| formula | space group | case | method | remark | result |
|---|---|---|---|---|---|
| monolayer MoS2 on PdTe2 | - | - | ML-r2SCAN+rVV10 | - | W_ad (unrelaxed) 0.28 J/m2 |
| ScTa3O9 | P21/m | temperature: 300 | ML-r2SCAN | - | direction-averaged phonon thermal conductivity of the isotopically pure crystal at 300 K from the Boltzmann transport equation with r2SCAN 5.7 W/(m·K) |
| HfZn₂ on ZnTe(110) | - | - | ML-r2SCAN | - | areal energy density of the interface 0.79 J/m2 |
| amorphous strontium-oxygen-hydrogen (60 at.% Sr, 8 at.% O and 32 at.% H, ρ = 2.207 g/cm³) | - | - | ML-r2SCAN+rVV10 | a learned potential made the glass | E_form -0.73 eV/atom |
| Dy₂Ru₃Ni | R3̄m | - | ML-r2SCAN | - | formation energy -0.37 eV/atom |
| Cu₂Al₂SeS₃ | C2 | - | ML-r2SCAN | - | α_V/3 at 300 K 8.5 ppm/°C |
| amorphous Si₂₄.₂Sr₂₀.₆O₂₇.₆N₂₇.₆ | - | - | ML-r2SCAN | a learned potential made the glass | static dielectric constant ε_0 11.3 |
| Li₃Fe₄RuC₂ | P4/mmm | - | ML-r2SCAN+rVV10 | - | modulus of elasticity in shear 53 GPa |
| ZrSe | P6̄m2 | Se vacancy diffusion, path: the easiest | ML-r2SCAN on a learned potential's paths | - | E_m 2.93 eV |
| C₄H₄O₆Pb | P2₁2₁2₁ | - | ML-r2SCAN | without LO-TO splitting | highest Γ-point phonon frequency 3303 cm-1 |
| 1L-PtS₂ contacted by VN(100) | - | - | ML-r2SCAN+rVV10 with HSE06 band edges | this method failed a lab check | n-type barrier height 0.65 eV |
| Zr3WC4 | I4/mmm | (001) surface | ML-RPBE | - | E_ads of HCOO (RPBE) -1.39 eV |
| InGa₂₅N₄ | R3̄m | - | ML-r2SCAN | - | incompressibility 76 GPa |
| SiO₂ | C2/c | substitutional N impurity at the O site (NO) | ML-HSE06 | further charges may be stable | acceptor level (-1/0) above E_v 3.60 eV |
| NaAc₂NbO₆ (112̄) surface | P2₁/c | - | ML-r2SCAN | - | surface energy γ 0.96 J/m2 |
| TaAu₂ (311) surface | Fd3̄m | - | an ML model of the study of adsorption in HSE06 (starting from r2SCAN's structures) | - | COOH adsorption energy (HSE06) -2.03 eV |